Values estimated by a neural network for possibly hypothetical materials (not simulated directly):

With ML-r2SCAN+rVV10 with HSE06 band edges, we obtain for Tl(0001) on Li2O(110) (antifluorite structure) an electron Schottky barrier of 3.53 eV. Calculations on Ir(111) on orthorhombic perovskite-structured YAlO3(001) with ML-r2SCAN+rVV10 with HSE06 band edges yield an electron Schottky barrier of 3.99 eV. Calculations on CuAu(101) on lithium niobate-structured LiTaO3(11−20) with ML-r2SCAN+rVV10 with HSE06 band edges yield an electron Schottky barrier of 1.50 eV. With ML-r2SCAN+rVV10 with HSE06 band edges, we obtain for Mg(0001) on ZrO2-terminated cubic perovskite-structured BaZrO3(001) an electron Schottky barrier of 0.62 eV. With ML-r2SCAN+rVV10 with HSE06 band edges, we obtain for K(110) on zircon-structured ZrSiO4(100) an electron Schottky barrier of 0.98 eV. With ML-r2SCAN+rVV10 with HSE06 band edges, we obtain for Pb(001) on orthorhombic perovskite-structured NaTaO3(010) an electron Schottky barrier of 0.61 eV. With ML-r2SCAN+rVV10 with HSE06 band edges, we obtain for V(110) on Sn-ended SrSnO3(010) (orthorhombic perovskite structure) an electron Schottky barrier of 0.07 eV. Calculations on Sb(0001) on KBr(001) (rock salt structure) with ML-r2SCAN+rVV10 with HSE06 band edges yield an electron Schottky barrier of 3.12 eV. Calculations on Re(0001) on Ti-terminated orthorhombic perovskite-structured CaTiO3(010) with ML-r2SCAN+rVV10 with HSE06 band edges yield an electron Schottky barrier of 0.46 eV. With ML-r2SCAN+rVV10 with HSE06 band edges, we obtain for CuAu(101) on HfO2(210) (polar orthorhombic hafnia structure) an electron Schottky barrier of 2.97 eV. With ML-r2SCAN+rVV10 with HSE06 band edges, we obtain for Co(0001) on scheelite-structured BaWO4(101) an electron Schottky barrier of 2.47 eV. Calculations on Rh(111) on C(111) (diamond type) with ML-r2SCAN+rVV10 with HSE06 band edges yield an electron Schottky barrier of 4.01 eV. With ML-r2SCAN+rVV10 with HSE06 band edges, we obtain for Au(001) on rock salt-structured NaF(110) an electron Schottky barrier of 4.48 eV. Calculations on Al3Sc(111) on Al2O3(01−12) (corundum type) with ML-r2SCAN+rVV10 with HSE06 band edges yield an electron Schottky barrier of 3.48 eV. Calculations on Sr(111) on TiO2-terminated cubic perovskite-structured SrTiO3(001) with ML-r2SCAN+rVV10 with HSE06 band edges yield an electron Schottky barrier of -0.12 eV. Calculations on Cd(0001) on SrF2(111) (fluorite structure) with ML-r2SCAN+rVV10 with HSE06 band edges yield an electron Schottky barrier of 3.25 eV. Calculations on RuAl(110) on andalusite-structured Al2SiO5(001) with ML-r2SCAN+rVV10 with HSE06 band edges yield an electron Schottky barrier of 3.54 eV. With ML-r2SCAN+rVV10 with HSE06 band edges, we obtain for Ga(010) on orthorhombic perovskite-structured SrHfO3(001) an electron Schottky barrier of 1.79 eV. Calculations on NiAl(110) on SiC(11−20) (4H type) with ML-r2SCAN+rVV10 with HSE06 band edges yield an electron Schottky barrier of 1.51 eV. Calculations on Bi(0001) on MgF2(100) (rutile structure) with ML-r2SCAN+rVV10 with HSE06 band edges yield an electron Schottky barrier of 2.29 eV. Calculations on Ga(010) on HfO2(101) (tetragonal zirconia structure) with ML-r2SCAN+rVV10 with HSE06 band edges yield an electron Schottky barrier of 2.23 eV. Calculations on Ce(001) on Li3PO4(010) (lithiophosphate structure) with ML-r2SCAN+rVV10 with HSE06 band edges yield an electron Schottky barrier of 2.58 eV. Calculations on Sn(100) on orthorhombic perovskite-structured YAlO3(100) with ML-r2SCAN+rVV10 with HSE06 band edges yield an electron Schottky barrier of 3.18 eV. Calculations on Re(0001) on pseudobrookite-structured Ta3N5(110) with ML-r2SCAN+rVV10 with HSE06 band edges yield an electron Schottky barrier of 0.42 eV. Calculations on Fe(110) on antifluorite-structured Li2O(111) with ML-r2SCAN+rVV10 with HSE06 band edges yield an electron Schottky barrier of 4.55 eV. Calculations on Pt3Sn(111) on fluorite-structured BaF2(111) with ML-r2SCAN+rVV10 with HSE06 band edges yield an electron Schottky barrier of 4.02 eV. Calculations on Pt(001) on SrMoO4(001) (scheelite structure) with ML-r2SCAN+rVV10 with HSE06 band edges yield an electron Schottky barrier of 1.60 eV. Calculations on Na(110) on valentinite-structured Sb2O3(100) with ML-r2SCAN+rVV10 with HSE06 band edges yield an electron Schottky barrier of 0.22 eV. Calculations on Re(0001) on BaO-terminated cubic perovskite-structured BaSnO3(001) with ML-r2SCAN+rVV10 with HSE06 band edges yield an electron Schottky barrier of -0.46 eV. With ML-r2SCAN+rVV10 with HSE06 band edges, we obtain for Cd(0001) on Sr-terminated orthorhombic perovskite-structured SrZrO3(010) an electron Schottky barrier of 2.11 eV. Calculations on CuZn(110) on rhombohedral trifluoride-structured AlF3(11−20) with ML-r2SCAN+rVV10 with HSE06 band edges yield an electron Schottky barrier of 1.70 eV. With ML-r2SCAN+rVV10 with HSE06 band edges, we obtain for In(101) on sinoite-structured Si2N2O(110) an electron Schottky barrier of 4.10 eV.